Formula & Space group & Theory & ρ0λ along the best axis [×10⁻¹⁶ Ω m²] \\
\hline
MgSc3Pd18Rh2 & Pm & ML-r²SCAN & 13.2 \\